Estimates for ideal, clean interfaces

I4/mmm Na2HgO2(001) on F-43m BeTe(110) / ML-predicted r2SCAN+rVV10 / work of separation: 0.24 J/m²
Fm-3m Ag(111) on Pm-3m Fe4N(100) / ML-predicted r2SCAN+rVV10 / work of separation: 2.89 J/m²